Formula, Symmetry, Method, Solar absorptance αs (opaque) [%]
MnPtCu2, P4/mmm, ML-r2SCAN meta-GGA, 36.8
Ca2Rh3Si5, Ibam, ML-r2SCAN meta-GGA, 45.0
TlMo6Te8, R-3, ML-r2SCAN meta-GGA, 58.2
In2TaRu5Si2, P4/mbm, ML-r2SCAN meta-GGA, 50.8
Ca5Sc4Ti3Cu2, P321, ML-r2SCAN meta-GGA, 40.6
MgTi2Ga, P4/mmm, ML-r2SCAN meta-GGA, 44.9
lithium gold oxide Li₄AuO₄, No. 199, ML-r2SCAN meta-GGA, 79.9
niobium vanadium gallium carbide NbVGaC, No. 186, ML-r2SCAN meta-GGA, 46.9
hafnium molybdenum carbide Hf₅MoC₆, No. 12, ML-r2SCAN meta-GGA, 51.0
intermetallic CaNiIr₂Ga₄, No. 160, ML-r2SCAN meta-GGA, 39.6
Ba2NiAuGa4, Amm2, ML-r²SCAN+rVV10, 43.6
intermetallic Ta₂V₂Mn₃, No. 12, ML-r2SCAN meta-GGA, 39.7